Likewise, Rb4Si5O12 possesses an ML-estimated heat conductivity of 2.76 W/m·K.
Likewise, Gd2Zr2Ga2Se9S possesses an ML-estimated heat conductivity of 0.72 W/m·K.
Likewise, InF possesses an ML-estimated heat conductivity of 6.3 W/m·K.
Likewise, AlKC3O8 possesses an ML-estimated heat conductivity of 5.9 W/m·K.
Likewise, Li4Ho3TlF14 possesses an ML-estimated heat conductivity of 1.97 W/m·K.
Likewise, Tl3SrBr5 possesses an ML-estimated heat conductivity of 0.265 W/m·K.
Likewise, Co3S4Cl2O10 possesses an ML-estimated heat conductivity of 4.10 W/m·K.
Likewise, Er5Ge2Bi2 possesses an ML-estimated heat conductivity of 1.85 W/m·K.
Likewise, TeNiSb possesses an ML-estimated heat conductivity of 29.5 W/m·K.
Likewise, LiY0.98Sc0.02F4 possesses an ML-estimated heat conductivity of 4.72 W/m·K.